Machine-learning estimates, not calculations

compound & case & functional & migration barrier [eV] \\
\hline
zinc-blende gallium arsenide & Ta$_{i}$ diffusion, q=+4 & ML-estimated r2SCAN & 1.78 \\